Machine-learning estimates, not calculations

crystal; space group; system; functional; remark; result
HfO2; Pca21; W occupying one Hf site next to Se at a site normally held by O; ML-estimated HSE06; shallow levels aren't counted; ε(0/-1) referenced to the valence band edge 4.62 eV
α-Al2O3; -; one Na atom in place of a host Al atom directly beside F on the O sublattice; estimated HSE06; shallow levels aren't counted; position of the +1/0 level above the VBM 0.87 eV
ZnS; F-43m; Sn migration by the vacancy mechanism, zinc-blende, on Zn's site, paired with a vacancy of Zn, charge -2; estimated HSE06; -; kinetic barrier to long-range diffusion 1.59 eV
TiO2; P42/mnm; interstitial tantalum diffusion, rutile, charge +3; ML-r2SCAN; -; long-range migration barrier 1.74 eV
rock-salt MgO; -; vacancy of Mg next to interstitial Co; ML-predicted HSE06; shallow levels aren't counted; ε(+1/0) referenced to the valence band edge 1.75 eV
monoclinic ZrO2; -; 1NN complex of a single Co interstitial with C occupying one O site; ML-HSE06; -; binding energy (positive if they attract) (C_O(+1) + Co_i(+1) → C_O–Co_i(+2)) 1.11 eV
β-Ga2O3; -; Mo-on-Ga substitution and a single Ni interstitial on neighbouring sites; ML-estimated HSE06; -; binding energy of the +4 complex -1.48 eV
4H-SiC; -; Si-site Nb with an adjacent Si vacancy in the -2 charge state; ML-predicted HSE06; -; diffusion barrier 3.55 eV